Rough figures, taken from calculations and perturbed at random

{"compound": "crystalline InGaZnO4, with Ga and Zn ordered in rows", "system": "Li replacing a Zn atom", "method": "approximate HSE06", "charge transition level (+1/0) below the conduction band minimum [eV]": 3.39}
{"compound": "m-HfO2", "system": "first-neighbour pair formed by a single Li interstitial and the Sr_Hf substitutional defect", "method": "approximate HSE06", "remark": "at or just beyond a band edge in HSE06", "CBM-referenced depth of ε(-1/-2) [eV]": 0.65}
{"compound": "monoclinic ZrO2", "system": "single Sr atom replacing Zr next to one La atom in place of a host Zr atom", "method": "approximate HSE06", "remark": "the host may rearrange around La_Zr–Sr_Zr(0); the host may rearrange around La_Zr–Sr_Zr(-1)", "ε(0/-1) measured down from the conduction band edge [eV]": 4.13}
{"compound": "bixbyite Y2O3", "system": "complex of substitutional F on the O sublattice and a Ge_Y substitution", "method": "approximate HSE06", "remark": "some electrons of F_O–Ge_Y(-4) may be the host's own; the host may rearrange around F_O–Ge_Y(-4)", "transition level below conduction band (-2/-4) [eV]": 0.32}
{"compound": "cubic Sc2O3", "space_group": "Ia-3", "system": "N on the O sublattice in the first coordination shell of the Mg_Sc substitutional defect", "method": "approximate HSE06", "E_C − ε(-1/-2) [eV]": 3.03}
{"compound": "beta-Si3N4", "system": "Si atom occupying a N site", "method": "approximate HSE06", "+2/+1 transition level relative to the CBM (downward) [eV]": 5.78}
{"compound": "HfZrO4", "space_group": "Pc", "system": "W on Hf's site, an ordered alloy", "method": "approximate HSE06", "remark": "some electrons of W_Hf(-4) may be the host's own; some electrons of W_Hf(-6) may be the host's own; W_Hf(-6) may not be converged; the host may rearrange around W_Hf(-6)", "distance of the -4/-6 level below the conduction band [eV]": -0.03}
{"compound": "hafnon, HfSiO4", "system": "B_Si-H_i complex", "method": "approximate HSE06", "E_C − ε(0/-2) [eV]": 1.52}
{"compound": "diamond cubic Si", "space_group": "Fd-3m", "system": "substitutional S on the Si site paired with the Au-on-Si substitution at nearest-neighbour distance", "method": "approximate HSE06", "CBM-referenced depth of ε(0/-1) [eV]": -0.02}
{"compound": "hexagonal GaN", "system": "Be on Ga's site next to Fe on Ga's site", "method": "approximate HSE06", "depth of the +1/0 level below the CBM [eV]": 3.13}
{"compound": "alpha-Al2O3", "space_group": "R-3c", "system": "C on O's site next to C on O's site", "method": "approximate HSE06", "remark": "C_O–C_O(+4) may not be converged; the host may rearrange around C_O–C_O(+4); a level of C_O–C_O may be missing", "energy of the +4/+2 transition below the conduction band bottom [eV]": 6.72}
{"compound": "bixbyite In2O3", "system": "N_O-W_In pair", "method": "approximate HSE06", "transition level below conduction band (+4/+2) [eV]": 1.62}
{"compound": "rhombohedral perovskite LaAlO3", "system": "hafnium atom occupying an aluminum site paired with a missing lanthanum atom", "method": "approximate HSE06", "energy of the -1/-2 transition below the conduction band bottom [eV]": 4.66}